Estimates, from a fitted model

For each compound: ML-estimated band gap energy [electronvolts]; ML-estimated volume per atom [Å³]; ML-estimated Young's modulus [GPa]; ML-estimated shear modulus G [GPa]; ML-estimated bulk modulus B [GPa]
Fm3̄m VYBa₂O₆ is 2.62 14.94 180 71 122
La0.99Ce0.01I3 is 3.26 38.4 31.1 12.2 24.4
Li₀.₄Na₁.₆IrO₃ is 0.31 11.00 103 38.6 93
KIn₀.₉₆Tl₀.₀₄S₂ is 3.07 26.9 39.1 15.2 28.5
AgW₆K₅Se₂₇ is 1.39 27.9 21.4 8.4 17.8
Hg₁.₂Zn₂.₈FeS₅ is 1.91 20.8 70 25.5 67
Cmcm CsCu₀.₉Ag₀.₁SnS₃ is 1.60 26.7 37.4 14.7 29.0
TaCl₂ is 1.44 22.1 47.2 18.5 30.1
Ba₁.₈₈P₀.₀₃Ta₁₄.₉₇O₃₂ is 0.26 12.57 185 74 153
PbRb₄Cl₆ is 4.30 33.9 18.1 7.1 14.1
Ba₀.₄Sr₀.₆Cu₂SnS₄ is 1.90 22.5 64 25.1 55
Cu₂GePbS₄ is 1.80 20.8 64 24.8 57
NdMgO₅V is 3.09 12.78 139 53 104
CeNa₂P₂ is 0.98 24.0 66 26.7 43.3
AlCsS₂ is 4.70 29.9 25.2 9.9 21.5
Pnma GeS₄Zn₂ is 2.92 21.2 70 26.3 53
Sc3Ge6N11 is 3.28 12.06 249 95 169
Hg₃Bi₂Se₂Cl₈ is 3.09 27.3 25.9 9.8 24.2
La₂GePbSe₆ is 1.41 27.0 57 21.7 47.5
Zn₃Al₁₀Se₁₂S₆ is 3.64 23.3 61 24.0 44.0
Ni₀.₃Co₂.₇O₄ is 1.36 9.40 189 71 214
Sc0.1Ga0.9N is 3.46 11.80 241 97 185
Tb3NaO5 is 4.93 14.03 150 61 118
ScTl2V4GaO14 is 2.61 15.37 71 27.2 58
Pb0.71Sr0.29O is 2.77 19.29 52 20.4 34.9
Al0.99Ga0.01AgSe2 is 2.61 24.0 48.9 17.6 58
RbB₃P₂S₁₀ is 3.45 22.4 27.1 10.7 16.9
Hg5.625Cd1.875As4Cl6 is 1.96 25.5 34.8 13.1 31.2
SbCF is 2.43 19.49 20.9 8.6 15.2
Ga₄Sr₆Rb₅SiAs₁₁ is 1.11 29.6 44.0 17.9 31.9
CsCuSnSe3 is 1.16 30.2 31.0 12.1 22.5
Li₀.₈₅K₀.₁₅Ta₃Te₂O₁₂ is 4.09 13.75 113 45.0 80